Estimates, from a fitted model

For each compound: ML-estimated static relative permittivity; ML-estimated high-frequency dielectric constant
Ba₃MnNb₀.₈Ta₁.₂O₉ 39.6 4.6
Dy₆Sn₆GeRu₆O₂₉ 14.4 4.9
Sr₄LaAl₃O₁₀ (strontium lanthanum aluminum oxide) 13.9 3.2
LiFeS₂ (lithium iron sulfide) 11.8 6.7
Y₂Hf₃FeS₁₀ (yttrium hafnium iron sulfide) 18.7 6.9
RbVPbO₄ (rubidium vanadium lead oxide) 17.7 3.8
YH2IO2 10.1 3.9
monoclinic Sr₄PrB₃O₁₀ [Cm] 11.1 3.0
rhombohedral Cu₄PdO₆ (copper palladium oxide) [R3̄c] 11.8 7.9
Y₀.₇₃VBi₀.₂₇O₄ (yttrium vanadium bismuth oxide) 18.7 4.5
Mn6Ru2PtCl2O12 11.6 5.3
Ho6N2O11Pr2Ti 23.1 4.7
K2Gd2CO2 15.9 5.3
MnIn₀.₁₂As₁.₈₈O₆ 10.6 3.6
HgSbAs₂ 30.9 22
Cs₀.₇₅Rb₀.₂₅Cl (cesium rubidium chloride) 6.7 2.6
PrAgSe₂ (praseodymium silver selenide) 18.5 8
Ag2PdN4O12 5.3 3.2
Zr₃I₇ (zirconium iodide) 8.7 8
AgMoAsWO₈ 16.9 5.0
MgCu₃As₂O₉ 7.6 3.5
SrSnAs₂ (strontium tin arsenide) 18.9 11
AgBiMoSO₈ 21.0 4.5
Sr₂W₃O₈ (strontium tungsten oxide) 15.5 5.8